Estimates, from a fitted model

For each compound: ML-estimated electron effective mass [m_e]; ML-estimated H_V [GPa]; ML-estimated bulk modulus B [GPa]; ML-estimated band gap [eV]; ML-estimated characteristic Debye temperature [K]
YTlO2, 0.87, 3.73, 90, 2.6, 275
Sr4GdO(BiO3)3, 0.89, 4.08, 66, 3.2, 286
Tl2S3 (Cc), 0.392, 0.67, 23, 1.7, 139
Tl2H18PdC7, 1.76, 1.24, 12, 3.4, 200
lithium persulfide, 0.63, 1.41, 32, 2.2, 401
Tl3SbO3 (R3m, #160), 0.52, 1.27, 25, 2.1, 136
CsHgSb, 0.084, 1.13, 20, 0.48, 128
Zn2S, 0.242, 1.33, 57, 2.0, 295
Bi2Te2.5Se0.5, 0.091, 0.97, 37, 0.23, 163
KTbSeO5, 0.65, 3.46, 58, 4.5, 327
PrGd3Te6, 0.412, 1.81, 52, 0.67, 192
Cd1.45In1.1Sn0.36Ti0.09O4, 0.216, 6.4, 160, 3.1, 364
ScCr3TeCl10, 5.6, 2.21, 21, 2.0, 219
PbGeSO6, 0.61, 3.70, 90, 4.7, 352
Ca2LuNbO6, 1.28, 8.5, 150, 4.0, 481
Pd17O15, 1.69, 5.3, 170, 0.9, 309
BaY2Si3S10, 1.64, 3.22, 43, 3.3, 290
Si0.9Ga0.1Ge, 0.293, 8.2, 79, 1.0, 431
AlS, 0.69, 2.46, 32, 2.6, 323
RbBeSb, 0.384, 2.75, 30, 1.4, 243
SbTeBr, 0.266, 0.78, 23, 1.4, 148
Na2CuSi5O12, 14.3, 7.4, 54, 3.7, 459
La4N2O3, 0.86, 7.7, 100, 2.2, 314
CSn, 0.186, 13.2, 140, 1.6, 465